crystal & symmetry & functional & remark & result \\
\hline
NbPt in contact with a-ZrO2, with 4.5 interfacial O atoms per nm² & - & ML-r2SCAN & a learned potential made the glass; this method failed a lab check & gate electrode EWF 4.3 eV \\
ScGe(111)/AlSb(110) & - & ML-r²SCAN+rVV10 with HSE06 band edges & this method failed a lab check & Schottky barrier to the conduction band 0.9 eV \\
monolayer WSSe (Se side down) on CoSi2(110) & - & ML-r²SCAN+rVV10 with HSE06 band edges & this method failed a lab check & Schottky barrier to the conduction band 1.1 eV \\
HfTi4Sn & P6/mmm, no. 191 & ML-r2SCAN & - & estimated band-gap energy 0.0 eV \\